amorphous Hf78Ge15P7 oxide; ML-r2SCAN+rVV10 (remark: a learned potential made the glass); mean coordination of the cations 5.9
melt-quenched amorphous SiO$_{2}$-Al$_{2}$O$_{3}$-ZrO$_{2}$ (28.7 mol% ZrO$_{2}$ and 19.8 mol% Al$_{2}$O$_{3}$, balance SiO$_{2}$); ML-r2SCAN+rVV10 (remark: a learned potential made the glass); mean coordination of the cations 4.6
amorphous Si66Mg26Al8 oxide; ML-r2SCAN+rVV10 (remark: a learned potential made the glass); mean coordination of the cations 4.2
amorphous Nb94Ni6 oxynitride with 50% N; ML-r2SCAN+rVV10 (remark: a learned potential made the glass); mean coordination of the cations 5.3
melt-quenched amorphous ZrO$_{2}$-TiO$_{2}$-BaO (44 mol% TiO$_{2}$ and 8 mol% BaO, balance ZrO$_{2}$); ML-r2SCAN+rVV10 (remark: a learned potential made the glass); mean coordination of the cations 6.3
amorphous Sb59Al25Y16 oxide; ML-r2SCAN+rVV10 (remark: a learned potential made the glass); mean coordination of the cations 5.4
melt-quenched amorphous Al$_{0.89}$Y$_{0.11}$O$_{1.5}$; ML-r2SCAN+rVV10 (remark: a learned potential made the glass); mean coordination of the cations 4.8
amorphous Hf76Si24 oxynitride with 47% N; ML-r2SCAN+rVV10 (remark: a learned potential made the glass); mean coordination of the cations 5.5
melt-quenched amorphous Ta$_{2}$O$_{5}$-Al$_{2}$O$_{3}$ (44 mol% Al$_{2}$O$_{3}$, balance Ta$_{2}$O$_{5}$); ML-r2SCAN+rVV10 (remark: a learned potential made the glass); mean coordination of the cations 5.1
amorphous La69Ni17Zr14 oxide; ML-r2SCAN+rVV10 (remark: a learned potential made the glass); mean coordination of the cations 6.2
melt-quenched amorphous WO$_{3}$-Ta$_{2}$O$_{5}$-ZrO$_{2}$-Sc$_{2}$O$_{3}$ (26.6 mol% Ta$_{2}$O$_{5}$, 7.8 mol% ZrO$_{2}$ and 3.2 mol% Sc$_{2}$O$_{3}$, balance WO$_{3}$); ML-r2SCAN+rVV10 (remark: a learned potential made the glass); mean coordination of the cations 5.4
melt-quenched amorphous Ta$_{2}$O$_{5}$-doped SiO$_{2}$ (4.7 mol% Ta$_{2}$O$_{5}$); ML-r2SCAN+rVV10 (remark: a learned potential made the glass); mean coordination of the cations 4.1
amorphous Ga53Zn28Co11Si8 oxide; ML-r2SCAN+rVV10 (remark: a learned potential made the glass); mean coordination of the cations 4.4
melt-quenched amorphous MgO-P$_{2}$O$_{5}$-BaO (30.6 mol% BaO and 17.6 mol% P$_{2}$O$_{5}$, balance MgO); ML-r2SCAN+rVV10 (remark: a learned potential made the glass); mean coordination of the cations 5.3
melt-quenched amorphous Ga$_{2}$O$_{3}$-La$_{2}$O$_{3}$-Bi$_{2}$O$_{3}$ (42 mol% La$_{2}$O$_{3}$ and 15 mol% Bi$_{2}$O$_{3}$, balance Ga$_{2}$O$_{3}$); ML-r2SCAN+rVV10 (remark: a learned potential made the glass); mean coordination of the cations 5.4
melt-quenched amorphous Nb$_{0.96}$Hf$_{0.04}$O$_{2.3}$N$_{0.12}$; ML-r2SCAN+rVV10 (remark: a learned potential made the glass); mean coordination of the cations 5.6
melt-quenched amorphous SiO$_{2}$-GeO$_{2}$-Na$_{2}$O-Al$_{2}$O$_{3}$ (27 mol% GeO$_{2}$, 10.7 mol% Na$_{2}$O and 1.7 mol% Al$_{2}$O$_{3}$, balance SiO$_{2}$); ML-r2SCAN+rVV10 (remark: a learned potential made the glass); mean coordination of the cations 4.3
amorphous C48As33Al19 oxide; ML-r2SCAN+rVV10 (remark: a learned potential made the glass); mean coordination of the cations 3.9
melt-quenched amorphous GeO$_{2}$-HfO$_{2}$-TiO$_{2}$-Bi$_{2}$O$_{3}$ (29.6 mol% HfO$_{2}$, 6.1 mol% TiO$_{2}$ and 2 mol% Bi$_{2}$O$_{3}$, balance GeO$_{2}$); ML-r2SCAN+rVV10 (remark: a learned potential made the glass); mean coordination of the cations 4.9
melt-quenched amorphous W$_{0.77}$B$_{0.23}$O$_{2.28}$N$_{0.25}$; ML-r2SCAN+rVV10 (remark: a learned potential made the glass); mean coordination of the cations 4.7
melt-quenched amorphous SnO$_{2}$-GeO$_{2}$-SiO$_{2}$ (37 mol% GeO$_{2}$ and 19 mol% SiO$_{2}$, balance SnO$_{2}$); ML-r2SCAN+rVV10 (remark: a learned potential made the glass); mean coordination of the cations 4.9
melt-quenched amorphous ZnO-SiO$_{2}$-Lu$_{2}$O$_{3}$ (27.5 mol% SiO$_{2}$ and 5.8 mol% Lu$_{2}$O$_{3}$, balance ZnO); ML-r2SCAN+rVV10 (remark: a learned potential made the glass); mean coordination of the cations 4.4
melt-quenched amorphous In$_{0.93}$La$_{0.05}$Si$_{0.02}$O$_{0.92}$N$_{0.39}$; ML-r2SCAN+rVV10 (remark: a learned potential made the glass); mean coordination of the cations 5.3
melt-quenched amorphous B$_{2}$O$_{3}$-doped SiO$_{2}$ (1.5 mol% B$_{2}$O$_{3}$); ML-r2SCAN+rVV10 (remark: a learned potential made the glass); mean coordination of the cations 4.0